{"compound": "BL NbS₂Br₂", "method": "ML-r2SCAN+rVV10", "remark": "this method failed a lab check", "work of adhesion [J m⁻²]": 0.22}
{"compound": "amorphous Bi59Fe41 oxide", "method": "ML-r2SCAN+rVV10", "remark": "a learned potential made the glass", "density [g/cm^3]": 7.6}
{"compound": "K0.5Na0.5TaO3/PbZr0.25Ge0.75O3 on NdGaO3(001)", "method": "an ML model of a dielectric-dependent hybrid + SOC", "remark": "this method failed a lab check", "conduction band lineup (PbZr₀.₂₅Ge₀.₇₅O₃ measured from K₀.₅Na₀.₅TaO₃) [eV]": 0.2}
{"compound": "Ir₃Mn on a-HfO₂", "method": "ML-r²SCAN", "remark": "a learned potential made the glass; this method failed a lab check", "EWF [eV]": 4.6}
{"compound": "GeF₄ (germanium tetrafluoride)", "space_group": "Fdd2", "system": "substitutional S on the F site", "method": "ML-r2SCAN with HSE06 band edges", "remark": "further charges may be stable", "transition level ε(+/0) measured from the VBM [eV]": 3.4}
{"compound": "1L h-BN contacted by Sn(101)", "method": "ML-r2SCAN+rVV10 with HSE06 band edges", "remark": "this method failed a lab check", "electron Schottky barrier [eV]": 2.8}
{"compound": "ScTi₄Zn₅", "space_group": "P4/m", "system": "(100) facet", "method": "ML-r²SCAN", "vacuum work function [eV]": 3.9}
{"compound": "Hf2SiO6", "space_group": "P321", "method": "ML-r²SCAN", "hole eff. mass [m_0]": 4}